Machine-learning estimates, not calculations

At the ML-HSE06 level, the zinc–gold complex (Zn$_{Si}$–Au$_{Si}$) in diamond cubic silicon [Fd$\bar{3}$m, No. 227] shows a pairing energy (Au$_{Si}^{×}$ + Zn$_{Si}^{×}$ -> (Au$_{Si}$–Zn$_{Si}$)$^{×}$, energy cost of separating the pair) of 1.68 eV.
At the estimated HSE06 level, the tungsten–aluminum complex (W$_{Zr}$–Al$_{Zr}$) in baddeleyite (zirconia) shows a pairing energy (Al$_{Zr}^{×}$ + W$_{Zr}^{••}$ -> (Al$_{Zr}$–W$_{Zr}$)$^{••}$, energy cost of separating the pair) of 0.36 eV.
At the surrogate HSE06 level, the rhenium–beryllium complex (Re$_{Zr}$–Be$_{Hf}$) in HZO (HfZrO$_4$) [Pc, No. 7] (ordered alloy) shows a pairing energy (Fermi level at the host's own trapped hole's level, energy cost of separating the pair) of 0.12 eV.
At the ML-estimated HSE06 level, interstitial C next to interstitial Mn in BN [F-43m] shows a pairing energy (neutral pair from neutral constituents, energy cost of separating the pair) of 3.56 eV.
At the estimated HSE06 level, the lithium–boron complex (Li$_{i}$–B$_{C}$) in cubic diamond (carbon) shows a pairing energy (B$_{C}$′ + Li$_{i}^{•}$ -> (B$_{C}$–Li$_{i}$)$^{×}$, energy cost of separating the pair) of 1.53 eV.
According to ML-predicted HSE06, K on Ga's site next to Mg on Ga's site in beta-Ga2O3 [C2/m] has a pairing energy (K$_{Ga}$′ + Mg$_{Ga}$′ -> (K$_{Ga}$–Mg$_{Ga}$)′′, energy cost of separating the pair) of -0.06 eV.
According to ML-HSE06, the hydrogen–cobalt complex (H$_{i}$–Co$_{i}$) in 3C-silicon carbide has a pairing energy (Co$_{i}^{•}$ + H$_{i}^{•}$ -> (Co$_{i}$–H$_{i}$)$^{••}$, energy cost of separating the pair) of 0 eV.
According to ML-predicted HSE06, the carbon–magnesium complex (C$_{i}$–Mg$_{Si}$) in beta-silicon nitride has a pairing energy (Mg$_{Si}$′′ + C$_{i}^{•}$ -> (Mg$_{Si}$–C$_{i}$)′, energy cost of separating the pair) of 1.9 eV.